Rough figures, taken from calculations and perturbed at random.

Note that the approximate DFT-r2SCAN binding energy for Ti_Si⁰ + C_i⁻ ⇌ (Ti_Si-C_i)⁻ (energy released on pairing) for the Ti-C pair (Ti_Si–C_i) in 4H-silicon carbide is 2.2 eV.
Modelling the Ti-Zn pair (TiIn–ZnIn) in c-indium(III) oxide with approximate DFT-HSE06, one finds that the binding energy for EF at the CBM (energy released on pairing) is 0.56 eV.
With approximate DFT-r2SCAN, the binding energy for Ge_Ga⁺ + In_Ga⁰ ⇌ (Ge_Ga-In_Ga)⁺ (energy released on pairing) for the Ge-In pair (GeGa–InGa) in beta-gallium(III) oxide is -0.15 eV.
When interstitial H next to interstitial H in wurtzite ZnO (P63mc) is treated with approximate PBE0, the binding energy for H_i⁺ + H_i⁺ ⇌ (H_i-H_i)²⁺ (energy released on pairing) is about 0.39 eV.
